# Properties predicted by machine learning for known or invented materials

When Cs<sub>3</sub>Rb<sub>2</sub>B<sub>12</sub>Br<sub>15</sub> (space group Cc) is calculated with ML-r²SCAN with spin–orbit coupling, the spin-splitting energy ΔE (CB) is 0.0 meV.

When Zn<sub>4</sub>ZrTi<sub>3</sub>N<sub>8</sub> (space group Cm) is calculated with ML-r²SCAN with spin–orbit coupling, the spin-splitting energy ΔE (CB) is 0.1 meV.

We ran ML-r²SCAN with spin–orbit coupling on SrSi<sub>2</sub>B<sub>28</sub> (space group P1) and found that its spin-splitting energy ΔE (CB) is 0.0 meV.

We ran ML-r²SCAN with spin–orbit coupling on NaCdAsO<sub>4</sub> (space group Pnma) and found that its spin-splitting energy ΔE (CB) is 0.0 meV.

When Np<sub>2</sub>Hg<sub>2</sub>SeCl<sub>13</sub> (space group P-1) is calculated with ML-r²SCAN with spin–orbit coupling, the spin-splitting energy ΔE (CB) is 0.0 meV.

We ran ML-r²SCAN with spin–orbit coupling on Rb<sub>2</sub>PdS<sub>2</sub> (space group P-42<sub>1</sub>m) and found that its spin-splitting energy ΔE (CB) is 0.2 meV.

We ran ML-r²SCAN with spin–orbit coupling on barium borate (BaB<sub>2</sub>O<sub>4</sub>) (space group R3c) and found that its spin-splitting energy ΔE (CB) is 0.0 meV.

When CsCl<sub>2</sub>F (space group P4/mmm) is calculated with ML-r²SCAN with spin–orbit coupling, the spin-splitting energy ΔE (CB) is 0.0 meV.

We ran ML-r²SCAN with spin–orbit coupling on Be2Hg4Te3Se3 (space group P-3) and found that its spin-splitting energy ΔE (CB) is 0.0 meV.

We ran ML-r²SCAN with spin–orbit coupling on Si<sub>3</sub>Mo<sub>4</sub>H<sub>10</sub>N<sub>4</sub>O<sub>17</sub> (space group C2/m) and found that its spin-splitting energy ΔE (CB) is 0.0 meV.

When CsLaZn<sub>2</sub>Br<sub>8</sub> (space group R-3) is calculated with ML-r²SCAN with spin–orbit coupling, the spin-splitting energy ΔE (CB) is 0.0 meV.

We ran ML-r²SCAN with spin–orbit coupling on C<sub>2</sub>H<sub>7</sub>GdO<sub>8</sub>S (space group Ima2) and found that its spin-splitting energy ΔE (CB) is 2.9 meV.

We ran ML-r²SCAN with spin–orbit coupling on KRb3LuPoBr11 (space group P63mc) and found that its spin-splitting energy ΔE (CB) is 19.0 meV.

When Cu<sub>2</sub>CaF<sub>6</sub> (space group P2<sub>1</sub>/c) is calculated with ML-r²SCAN with spin–orbit coupling, the spin-splitting energy ΔE (CB) is 0.0 meV.

When Rb<sub>8</sub>As<sub>2</sub>S (space group Immm) is calculated with ML-r²SCAN with spin–orbit coupling, the spin-splitting energy ΔE (CB) is 0.0 meV.

We ran ML-r²SCAN with spin–orbit coupling on Mg<sub>6</sub>Ti<sub>3</sub>SnTe<sub>2</sub>O<sub>20</sub> (space group C2/c) and found that its spin-splitting energy ΔE (CB) is 0.0 meV.

We ran ML-r²SCAN with spin–orbit coupling on SrInMnN<sub>4</sub> (space group P2<sub>1</sub>/m) and found that its spin-splitting energy ΔE (CB) is 0.0 meV.

When H<sub>29</sub>C<sub>10</sub>N<sub>13</sub>O<sub>7</sub> (space group Pbcn) is calculated with ML-r²SCAN with spin–orbit coupling, the spin-splitting energy ΔE (CB) is 0.0 meV.

We ran ML-r²SCAN with spin–orbit coupling on C<sub>4</sub>H<sub>7</sub>NO<sub>2</sub>S (space group P2<sub>1</sub>2<sub>1</sub>2<sub>1</sub>) and found that its spin-splitting energy ΔE (CB) is 0.0 meV.

When Rb<sub>3</sub>Li(SeO<sub>3</sub>)<sub>2</sub> (space group P-3m1) is calculated with ML-r²SCAN with spin–orbit coupling, the spin-splitting energy ΔE (CB) is 0.0 meV.

We ran ML-r²SCAN with spin–orbit coupling on BeZnPo<sub>2</sub> (space group I-42d) and found that its spin-splitting energy ΔE (CB) is 2.9 meV.

We ran ML-r²SCAN with spin–orbit coupling on Fr<sub>3</sub>(B<sub>12</sub>H<sub>12</sub>)Br (space group R-3m) and found that its spin-splitting energy ΔE (CB) is 0.0 meV.

We ran ML-r²SCAN with spin–orbit coupling on CsKPb2Cl6 (space group R3) and found that its spin-splitting energy ΔE (CB) is 154.1 meV.

We ran ML-r²SCAN with spin–orbit coupling on KZnInF<sub>6</sub> (space group P-31c) and found that its spin-splitting energy ΔE (CB) is 0.0 meV.